| formula | space group | system | functional | remark | result |
|---|---|---|---|---|---|
| LaGa | Pm-3m | - | ML-DFT-r2SCAN | - | bulk modulus 56 GPa |
| SrLiScSe3 | P21/m | Zr on Sc's site, in the growth that favours it most | ML-r²SCAN+rVV10 with HSE06 band edges | further charges may be stable | formation energy with Fermi level in mid gap -0.4 eV |
| ZrTe | I41md | (110) surface | ML-r²SCAN+rVV10 | - | surface energy 1.4 J/m² |
| film of hexagonal WS2(0001) on cubic RbMnF3(100) | - | - | ML-r²SCAN+rVV10 with HSE06 band edges | - | valence offset (film less substrate) 0.9 eV |
| La(111)/Ti-terminated Ti5Si3(10−11) | - | - | ML-r²SCAN+rVV10 | this method failed a lab check | work of separation 2.7 J/m² |
| ZnTeSe2 | I-43m | - | ML-DFT-r2SCAN | - | electronic permittivity 9 |
| P63/mmc Ti2AlN(0001) on Pm-3m CsPbF3(110), fit 2 | - | - | ML-r²SCAN+rVV10 | this method failed a lab check | work of separation 2.0 J/m² |
| Ge0.24As0.37Te0.39 glass | - | - | ML-DFT-r2SCAN | a learned potential made the glass | static dielectric constant 20 |